an ML model of a dielectric-dependent hybrid+SOC gives the Sr₀.₅Pb₀.₅Zr₀.₇₅Hf₀.₂₅O₃/LaLuO₃ heterojunction (substrate: KTaO₃(001)) (remark: this method failed a lab check) a valence band discontinuity ΔE_v (positive if higher in Sr₀.₅Pb₀.₅Zr₀.₇₅Hf₀.₂₅O₃) of 0.29 eV. ML-r2SCAN with HSE06 band edges gives Ta2Co on Si(111), with segregated Pd (remark: this method failed a lab check) an n-type barrier height of 0.58 eV.